Machine-learning estimates for real and hypothetical materials (not simulated directly)

With ML-r2SCAN+rVV10, we obtain for the (310) surface of NaSn4S5 (I4/m) a work function of 4.52 eV.

Calculations on the (111) face of Hf14Au (P4_2/mnm) with ML-r²SCAN yield a work function of 3.63 eV.

With ML-r²SCAN, we obtain for the (210) face of Y3MgN (Pm-3m) a work function of 2.99 eV.

Calculations on the (10-11) face of Mg4Al3 (P6/mmm) with ML-r²SCAN yield a work function of 3.84 eV.

With ML-r²SCAN, we obtain for the (100) surface of LaAg2Si2 (I4/mmm) a work function of 3.93 eV.

Calculations on the (104) face of Sc5V3As2Se4S (P4/mmm) with ML-r²SCAN yield a work function of 3.53 eV.

With ML-GGA-PBEsol, we obtain for the (110) face of Ti2InSn14Mo7 (I4/mmm) a work function of 4.26 eV.

With ML-r²SCAN, we obtain for the (100) face of Sc2Ag (Pnma) a work function of 3.00 eV.